Output of a DFT surrogate for real and hypothetical materials (not first-principles results):

With ML-r2SCAN meta-GGA, we obtain for the ordered Zr0.875Ti0.125O2(111) surface (P-1, no. 2) a surface energy γ of 1.11 J/m^2. With ML-r2SCAN meta-GGA, we obtain for Se as a dilute alloying solute in manganese metal (Mn) (P63/mmc, no. 194) an impurity solution energy relative to its pure element of 0.01 eV. With ML-r2SCAN meta-GGA, we obtain for Si(110) covered by Ti4P3, with Ge segregated at the interface an interfacial energy σ of 1.12 J/m^2. With ML-r²SCAN+rVV10, we obtain for cubic SrTiO3(100) deposited on cubic TlBr(110) (remark: this method failed a lab check) a work of separation W_sep of 0.65 J/m^2. Calculations on Hf and Sr on each other's sites in SrHfO3 (Pnma) (charge: 0) with ML-r2SCAN meta-GGA yield a swap energy ΔE_swap for two nearby atoms of 4.48 eV. With ML-r²SCAN, quasi-harmonic to first order, we obtain for intermetallic CoIr4 (I4/m, no. 87) a r2SCAN-calculated average linear thermal expansivity at T = 300 K of 7.2 10⁻⁶/K. With ML-r²SCAN with hybrid band edges, we obtain for amorphous Pr0.7Hf0.3O1.41N0.16 on 4H-SiC (remark: a learned potential made the glass; this method failed a lab check; 4f levels left out) a conduction-band offset ΔE_c (insulator relative to the semiconductor) of 0.19 eV. Calculations on a cubic LiBr(100)/rhombohedral Sb2Te3(0001) stack with ML-r²SCAN+rVV10 with HSE06 band edges yield a VBO (film − the substrate) of -2.32 eV. With ML-r²SCAN with HSE06 band edges, we obtain for carbon at the oxygen position in α-lithia (remark: further charges may be stable) a charge-state transition level (0/−1) referenced to the VBM of 4.22 eV. Calculations on PtSe2I2 (C2/m, no. 12) with ML-HSE06 hybrid DFT yield a predicted energy gap of 0.70 eV. Calculations on Hf(0001) on LaInO3(100) (orthorhombic perovskite structure) with ML-r²SCAN+rVV10 with HSE06 band edges yield a φ_Bn of 0.60 eV. With ML-r2SCAN meta-GGA, we obtain for the intermetallic BaPd(001) surface (Cmcm, no. 63) an E_vac − E_F of 2.56 eV.